Output of a DFT surrogate (not calculations):

ML-DFT-r2SCAN run on La10Sn3Ge3 (lanthanum tin germanide) in P-62m finished: formation energy from the elements = -0.81 eV atom⁻¹
ML-DFT-r2SCAN run on Hf-Fe-Al compound HfFe2Al3 in P-3m1 finished: formation energy from the elements = -0.25 eV atom⁻¹
ML-DFT-r2SCAN run on Sr3Ag2Ge4 (strontium silver germanide) in C2/m finished: formation energy from the elements = -0.54 eV atom⁻¹
ML-DFT-PBEsol run on V14Nb4W6GeS3 in P4mm finished: formation energy from the elements = -0.34 eV atom⁻¹